| compound | method | remark | separation work [J/m²] |
|---|---|---|---|
| perovskite LaRhO3(100) deposited on perovskite Ti3AlC(100) | ML-r²SCAN+rVV10 | this method failed a lab check | 4.3 |